Approximate values from a learned model for materials that may not exist.

Q: What does ML-r2SCAN give for Au2La6Si3 (space group P21)?
A: The Fermi velocity v$_{F}$ (rms) is 1.50 ×10⁵ m/s.

Task: estimate the ML-r2SCAN result for Fe5PdCu6 (space group Cmmm).
Answer: Fermi velocity v$_{F}$ (rms) 5.44 ×10⁵ m/s

Q: What does ML-r2SCAN give for Ta$_{2}$Zn$_{3}$Fe$_{3}$Ru$_{4}$W$_{3}$ (space group Pm, monoclinic)?
A: The Fermi velocity v$_{F}$ (rms) is 2.63 ×10⁵ m/s.

Q: What does ML-r2SCAN give for Mg5Au3Sn (space group P63/mcm)?
A: The Fermi velocity v$_{F}$ (rms) is 8.7 ×10⁵ m/s.

Q: What does ML-r2SCAN give for FeCo$_{3}$Ni$_{4}$ (space group Pmma, orthorhombic)?
A: The Fermi velocity v$_{F}$ (rms) is 4.89 ×10⁵ m/s.

Task: estimate the ML-r²SCAN+rVV10 result for Sr$_{2}$GaP (space group Pnma, orthorhombic).
Answer: Fermi velocity v$_{F}$ (rms) 3.12 ×10⁵ m/s

Task: estimate the ML-r2SCAN result for Sc$_{4}$Ru$_{3}$Sb (space group Im-3m, cubic).
Answer: Fermi velocity v$_{F}$ (rms) 5.50 ×10⁵ m/s

Task: estimate the ML-r2SCAN result for Zr2Re9Si2Te3C3 (space group P-4m2).
Answer: Fermi velocity v$_{F}$ (rms) 3.22 ×10⁵ m/s

Q: What does ML-r2SCAN give for SrIr$_{2}$GeSb (space group P4/nmm, tetragonal)?
A: The Fermi velocity v$_{F}$ (rms) is 4.60 ×10⁵ m/s.

Task: estimate the ML-r2SCAN result for HfNb$_{2}$Si$_{2}$ (space group P4/mbm, tetragonal).
Answer: Fermi velocity v$_{F}$ (rms) 4.46 ×10⁵ m/s

Task: estimate the ML-r2SCAN result for Mg$_{5}$Ag$_{2}$ (space group C2/c, monoclinic).
Answer: Fermi velocity v$_{F}$ (rms) 9.3 ×10⁵ m/s

Q: What does ML-r2SCAN give for Ag$_{3}$As (space group Pmmn, orthorhombic)?
A: The Fermi velocity v$_{F}$ (rms) is 6.02 ×10⁵ m/s.

Q: What does ML-r2SCAN give for HfSc4InFe2Cu (space group Amm2)?
A: The Fermi velocity v$_{F}$ (rms) is 2.29 ×10⁵ m/s.

Task: estimate the ML-r2SCAN result for CaYAuSe3 (space group P21/m).
Answer: Fermi velocity v$_{F}$ (rms) 3.02 ×10⁵ m/s

Task: estimate the ML-r2SCAN result for Zr3Ta2 (space group C2/c).
Answer: Fermi velocity v$_{F}$ (rms) 2.48 ×10⁵ m/s

Task: estimate the ML-r2SCAN result for MgCaPdCu (space group F-43m, cubic).
Answer: Fermi velocity v$_{F}$ (rms) 8.7 ×10⁵ m/s

Task: estimate the ML-r2SCAN result for MgCu$_{5}$Al$_{7}$ (space group Imm2, orthorhombic).
Answer: Fermi velocity v$_{F}$ (rms) 7.73 ×10⁵ m/s

Task: estimate the ML-r2SCAN result for Y13SnSb2Pd7Ru2 (space group P21/m).
Answer: Fermi velocity v$_{F}$ (rms) 3.41 ×10⁵ m/s

Q: What does ML-r2SCAN give for Dy$_{2}$CdGe$_{2}$ (space group P4/mbm, tetragonal)?
A: The Fermi velocity v$_{F}$ (rms) is 5.21 ×10⁵ m/s.

Q: What does ML-r2SCAN give for ScPd (space group Pnma, orthorhombic)?
A: The Fermi velocity v$_{F}$ (rms) is 3.73 ×10⁵ m/s.

Task: estimate the ML-r2SCAN result for TiCo2Ni (space group R-3m).
Answer: Fermi velocity v$_{F}$ (rms) 2.83 ×10⁵ m/s

Task: estimate the ML-r2SCAN result for Cr$_{2}$Ti$_{2}$Sn (space group C2/c, monoclinic).
Answer: Fermi velocity v$_{F}$ (rms) 1.79 ×10⁵ m/s

Task: estimate the ML-r2SCAN result for Y$_{2}$Cu$_{4}$P$_{5}$ (space group I4/mmm, tetragonal).
Answer: Fermi velocity v$_{F}$ (rms) 6.44 ×10⁵ m/s

Task: estimate the ML-r2SCAN result for RuPdRh (space group P6$_{3}$/mmc, hexagonal).
Answer: Fermi velocity v$_{F}$ (rms) 4.15 ×10⁵ m/s